Estimates for ideal, clean interfaces

{"compound": "Pm-3m HoTl (110) grown on Fm-3m NbN (100)", "method": "ML-predicted r2SCAN+rVV10", "work of separation [J/m²]": 2.01}
{"compound": "V-terminated V3Si (111) covered by Cr (110)", "method": "ML-predicted r2SCAN+rVV10", "remark": "this method has passed no lab check, and failed one on pairs that react", "work of separation [J/m²]": 4.14}
{"compound": "P6_3/mmc Ti (0001) grown on P-3m1 La2O2S (01-11)", "method": "ML-predicted r2SCAN+rVV10", "remark": "this method failed a lab check: work of separation", "work of separation [J/m²]": 1.94}
{"compound": "Pm-3m TmTl (100) grown on P4/nmm ZrS (001)", "method": "ML-predicted r2SCAN+rVV10", "work of separation [J/m²]": 2.06}
{"compound": "P6/mmm FeSn (20-21) grown on P-1 HfZrO4 (101) [baddeleyite (-101)]", "method": "ML-predicted r2SCAN+rVV10", "remark": "this method failed a lab check: work of separation", "work of separation [J/m²]": 0.94}
{"compound": "Immm Nb3B4 (001) grown on P4_2/mnm MgF2 (100)", "method": "ML-predicted r2SCAN+rVV10", "remark": "this method failed a lab check: work of separation", "work of separation [J/m²]": 0.63}
{"compound": "Cmcm YGe (010) grown on R-3m NaHF2 (01-12)", "method": "ML-predicted r2SCAN+rVV10", "remark": "this method failed a lab check: work of separation", "work of separation [J/m²]": 0.62}
{"compound": "Fm-3m Ni (110) grown on I4_1/amd CaCrO4 (101)", "method": "ML-predicted r2SCAN+rVV10", "remark": "this method failed a lab check: work of separation", "work of separation [J/m²]": 1.62}
{"compound": "P-6m2 WC (11-20) grown on Pm-3m SrHg (100)", "method": "ML-predicted r2SCAN+rVV10", "work of separation [J/m²]": 2.17}
{"compound": "Cmcm Nb2B3(010) on Fm-3m Li3Sb(110)", "method": "ML-predicted r2SCAN+rVV10", "remark": "this method failed a lab check: work of separation", "work of separation [J/m²]": 1.76}
{"compound": "I4/mmm Mn3Ga (001) grown on P-6m2 GaSe (0001)", "method": "ML-predicted r2SCAN+rVV10", "remark": "this method failed a lab check: work of separation", "work of separation [J/m²]": 0.94}
{"compound": "Pm-3m CoGa (110) grown on P-3m1 SrMg2As2 (0001)", "method": "ML-predicted r2SCAN+rVV10", "remark": "this method failed a lab check: work of separation", "work of separation [J/m²]": 1.21}